Estimated by a model fitted to DFT

According to ML-estimated r2SCAN+rVV10, Th(111) [Fm-3m] with a W5Si3(110) [I4/mcm] overlayer has a work of separation of 3.5 J m⁻².
According to ML-estimated r2SCAN+rVV10, Pnma NdGaO3(001) on I4/mmm Ba4Sb2O(001) has a work of separation of 0.9 J m⁻².
According to ML-estimated r2SCAN+rVV10, Ca4Sb2O(001) [I4/mmm] with a CdTe(110) [F-43m] overlayer has a work of separation of 0.4 J m⁻².
At the ML-estimated r2SCAN+rVV10 level, FeRh(110) [Pm-3m] with a Gd2BiO2(101) [I4/mmm] overlayer shows a work of separation of 2 J m⁻².